A fitted model's guesses (not calculations)

We ran ML-r²SCAN on FeBi2O4 [Fd-3m] and found that its cell volume per atom is 15.6 Å³/atom. We ran ML-r2SCAN+U on Ca$_{2}$HfMoO$_{6}$ [No. 14] and found that its phonon free energy F$_{ph}$(1000 K) is -230 meV/atom. We ran ML-r²SCAN on Y3PdRh3 [Imm2] and found that its ratio of absorption cross-section to particle volume for a small sphere suspended in water at wavelengths of 700 to 1350 nm is 4.83 μm²/μm³. We ran ML-r²SCAN on LiTi$_{9}$Co$_{2}$C$_{9}$ [No. 134] and found that its absolute value of the spin polarization at E$_{F}$ is 0.4 %.